According to ML-r2SCAN, IrZr2Au9 in #123 has a Debye temperature of 179 K. At the ML-r2SCAN level, Sc4CoAs2Pd in #166 shows an average sound velocity of 3.38 km s⁻¹. According to ML-r2SCAN, Mg4In5Ga3 in #215 has an interband imaginary permittivity ε″ at 1.25 eV of 57.1. According to ML-r²SCAN+rVV10, tetragonal PtS (101) covered by layered LiNbO2 (0001) has a closest atomic contact across the interface of 2.41 Å. At the ML-r2SCAN level, Mg6NiSn2Au3 in #63 shows an imaginary part of the dielectric constant at a wavelength of 633 nm of 18.4. According to ML-r2SCAN, Mg7BeCl14F2 in Pa-3 has an ionic contribution to the dielectric constant of 2.99. At the ML-r2SCAN level, Sc2PAl2 in #38 shows a (ρλ)_max (worst transport axis) of 29.9 ×10⁻¹⁶ Ω m². At the ML-r2SCAN level, LaMnZn in Pnma shows a crystal density of 6.47 g/cm^3.